These calculated values have been blurred a little, so none is exact

When one Al atom in place of a host Hf atom with F at a site normally held by O as its nearest neighbour in polar orthorhombic HfO2 is calculated with approximate HSE06, the binding energy (positive if they attract) (Al_Hf(-1) + F_O(+1) → Al_Hf–F_O(0)) is 0.8 eV.